Q: What does ML-HSE06 + spin-orbit coupling give for InAs1−xSbx (x = 0.0625)/InxAl1−xSb (x = 0.8125) grown on Al0.3125Ga0.6875Sb(001) (remark: this method failed a lab check)?
A: The electron barrier from the first layer into the second is 0.99 eV.

Task: estimate the ML-HSE06 + spin-orbit coupling result for MgSe/In0.125Ga0.875As0.25P0.75 grown on GaAs(110) (remark: this method failed a lab check).
Answer: electron barrier from the first layer into the second -0.23 eV

Q: What does ML-HSE06 + spin-orbit coupling give for In0.0625Al0.8125Ga0.125As/AlxGa1−xP (x = 0.1875) grown on Al0.9375Ga0.0625As0.375P0.625(001) (remark: this method failed a lab check)?
A: The electron barrier from the first layer into the second is 0.07 eV.

Q: What does ML-HSE06 + spin-orbit coupling give for InxGa1−xSb (x = 0.4375)/InP grown on In0.25Ga0.75As(001) (remark: this method failed a lab check)?
A: The electron barrier from the first layer into the second is -0.18 eV.

Task: estimate the ML-HSE06 + spin-orbit coupling result for MgTe/HgxCd1−xTe (x = 0.1875) grown on CdTe(001) (remark: this method failed a lab check).
Answer: electron barrier from the first layer into the second -1.28 eV

Task: estimate the ML-HSE06 + spin-orbit coupling result for InxGa1−xAs (x = 0.3125)/AlAs1−xPx (x = 0.3125) grown on GaAs(001) (remark: this method failed a lab check).
Answer: electron barrier from the first layer into the second 0.25 eV

Task: estimate the ML-HSE06 + spin-orbit coupling result for InAs1−xPx (x = 0.0625)/GaAs1−xPx (x = 0.5) grown on GaAs(001) (remark: this method failed a lab check).
Answer: electron barrier from the first layer into the second 0.83 eV

Task: estimate the ML-HSE06 + spin-orbit coupling result for Zn0.3125Cd0.6875Se/In0.8125Al0.1875P on GaSb(110) (remark: this method failed a lab check).
Answer: electron barrier from the first layer into the second 0.11 eV